## cubic La3TaRe2 (Pm-3m)
ML-r²SCAN results
shear modulus: 23.3 GPa

## Sr2PrTaO6 (P21/c), (11-2) surface
ML-r²SCAN results
remark: 4f levels left out
ionization potential: 5.45 eV